Estimates for ideal, clean interfaces

orthorhombic Ti9Se2(100) on top of trigonal Nd2O2S(0001) by ML-predicted r2SCAN+rVV10 (remark: this method failed a lab check: work of separation) => work of separation 1.9 J/m²
orthorhombic Hf3AlN(021) on top of cubic VN(100) by ML-predicted r2SCAN+rVV10 => work of separation 3.51 J/m²
orthorhombic InPO4(010) on top of hexagonal ZnO(10-10) by ML-predicted r2SCAN+rVV10 => work of separation 1.52 J/m²
P42/mnm IrO2(110) on R-3m CuInO2(01-12) by ML-predicted r2SCAN+rVV10 (remark: this method failed a lab check: work of separation) => work of separation 2.37 J/m²
cubic ZrN(100) on top of hexagonal Tb(0001) by ML-predicted r2SCAN+rVV10 => work of separation 2.21 J/m²
tetragonal Sn(101) on top of orthorhombic RuSb2(110) by ML-predicted r2SCAN+rVV10 (remark: this method failed a lab check: work of separation) => work of separation 1.14 J/m²
hexagonal NbSe2(0001) on top of orthorhombic Co2Si(100) by ML-predicted r2SCAN+rVV10 => work of separation 2.12 J/m²
bcc Ta(110) on top of tetragonal PrSF(001) by ML-predicted r2SCAN+rVV10 (remark: this method failed a lab check: work of separation) => work of separation 2.27 J/m²